Machine-learning estimates, not calculations

Calculations on the monoclinic Ni3Sn4 (001)/cubic MgAg (111) interface with ML-r²SCAN+rVV10 yield an ideal work of separation of 1.8 J/m^2. Calculations on strontium (001)/Hf-terminated hafnium diboride (0001) with ML-r²SCAN+rVV10 (remark: this method has passed no lab check, and failed one on pairs that react) yield an ideal work of separation of 1.7 J/m^2.